Estimates, from a fitted model

ML-estimated volume per atom [Å³/atom]
LaReGe4: 19.7
CrTaB4: 8.4
Cd4Ti: 20
Al1.7Ga0.3O3: 8.8
CoMg4N9H5: 10.3
Ag2BrC2HN2S2: 17.9
Sr3ErFeSe6: 26
CdH4IrO2F6: 11.1
SnBi2Cl12: 30
P3Ag30N7O12: 15.0
TmSrSbO: 24
monoclinic Rb3BSb2 (#14): 39
H8Ag4DyClO2F2: 12.0
GeAg2O3: 14.3
Sc0.8Y0.2Ga2: 18.4
YbAl3Sb4O12: 14.9
LaMo2H5O8: 10.5
Al2.76Sc0.24As2H14O15F3 (P-1): 8.9
Nd3AuO6: 14.8
MgFe2: 14.2
La6MnSi6Br2O21: 14.4
cubic CsLi2Sb (#225): 30
La2Pt17: 17.0
Sc4B2N5: 10.6